{"formula": "MoSnHfTe6(110) surface", "sg": "P-1", "xc": "ML-DFT (r2SCAN)", "E_vac − E_F [eV]": 4.98}
{"formula": "CeNa2Se3", "sg": "C2/m", "xc": "ML-hybrid DFT (HSE06)", "predicted band gap E_g [eV]": 1.95}
{"formula": "AgSbS3", "sg": "R-3", "xc": "ML-DD-RSH-CAM with spin-orbit coupling", "predicted band gap E_g [eV]": 1.17}
{"formula": "Na2TcBr2Cl4", "sg": "I4/mmm", "xc": "ML-r2SCAN+rVV10", "conduction-band effective mass [m_0]": 4.1}
{"formula": "Au3La3Sb4", "sg": "I-43d", "case": "native lanthanum interstitial, in the growth that favours it most", "xc": "ML-r2SCAN with HSE06 band edges", "remark": "further charges may be stable", "E_form (E_F at midgap) [eV]": 5.31}
{"formula": "Co4ThLiGe4", "sg": "P4/mmm", "xc": "ML-DFT (r2SCAN)", "predicted band gap E_g [eV]": 0.00}
{"formula": "Ge0.84375Si0.15625/Ge0.15625Si0.84375 heterojunction on a (110) Ge substrate", "xc": "ML-HSE06+SOC", "remark": "this method failed a lab check", "barrier height for electrons going from the first layer to the second layer [eV]": -0.37}
{"formula": "Cu7TlGe8O8N8", "sg": "Cm", "xc": "ML-DFT (r2SCAN)", "heat of formation [eV/atom]": -0.62}
{"formula": "W7Hf(11-2) surface", "sg": "C2/m", "xc": "ML-DFT (r2SCAN)", "E_vac − E_F [eV]": 4.74}
{"formula": "KSb2I3", "sg": "C2/m", "case": "(001) surface", "xc": "ML-r2SCAN+rVV10", "surface formation energy [J/m²]": 0.13}
{"formula": "NbLa2SrN4F", "sg": "I4/mcm", "xc": "ML-DFT (r2SCAN)", "heat of formation [eV/atom]": -1.94}
{"formula": "Li2I3", "sg": "C2/m", "xc": "ML-r2SCAN+D4", "static k value": 18.6}
{"formula": "ScS(100)/Ta2Ni(110) interface", "xc": "ML-r2SCAN+rVV10", "remark": "this method failed a lab check", "interface separation energy [J/m²]": 2.64}
{"formula": "C12H14As4O5", "sg": "P-1", "xc": "ML-r2SCAN+rVV10", "conduction-band effective mass [m_0]": 3.9}
{"formula": "Pbcn CaNb2O6(010) on P42/nmc HfO2(100)", "xc": "ML-r2SCAN+rVV10 with HSE06 band edges", "barrier height for holes going from the film to the substrate [eV]": -0.47}
{"formula": "YBO3(100) surface", "sg": "Amm2", "xc": "ML-DFT (r2SCAN)", "VBM depth below vacuum [eV]": 6.20}
{"formula": "InSb/Ge0.5Si0.5 heterojunction on a (001) AlAs0.9375Sb0.0625 substrate", "xc": "ML-HSE06+SOC", "remark": "this method failed a lab check", "barrier height for electrons going from the first layer to the second layer [eV]": 0.10}
{"formula": "Mn12Bi3C4S", "sg": "P-1", "xc": "ML-DFT (r2SCAN)", "remark": "without LO-TO splitting", "maximum zone-center phonon frequency (no LO-TO splitting) [cm^-1]": 676}
{"formula": "Al0.5Ga0.5As0.25P0.75/AlP0.75As0.25 heterojunction on a (001) Al0.1875Ga0.8125P substrate", "xc": "ML-HSE06+SOC", "remark": "this method failed a lab check", "barrier height for holes going from the first layer to the second layer [eV]": 0.29}
{"formula": "largely disordered Ca3Rh gate on a-ZrO2", "xc": "ML-DFT (r2SCAN)", "remark": "a learned potential made the glass", "unrelaxed work of separation [J/m²]": 3.59}
{"formula": "Na(100)/CrO2(110) interface, fit 2", "xc": "ML-r2SCAN+rVV10", "remark": "this method failed a lab check", "interface separation energy [J/m²]": 2.60}
{"formula": "YCa2Se3(01-12) surface", "sg": "P-3m1", "xc": "ML-DFT (r2SCAN)", "E_vac − E_F [eV]": 2.29}
{"formula": "WTiO4", "sg": "Pbcn", "xc": "ML-r2SCAN+U", "unscreened plasma frequency [eV]": 1.01}
{"formula": "YCaCsBr6", "sg": "P-31c", "xc": "ML-r2SCAN+rVV10", "remark": "without LO-TO splitting", "maximum zone-center phonon frequency (no LO-TO splitting) [cm^-1]": 236}